Estimates, from a fitted model

ML-estimated mean atomic volume [Å³]:
Ce<sub>5</sub>As<sub>2</sub>S<sub>9</sub>F<sub>3</sub> = 22
CuH<sub>6</sub>Si<sub>6</sub>INS<sub>4</sub> = 19.2
SPbCNF = 17.7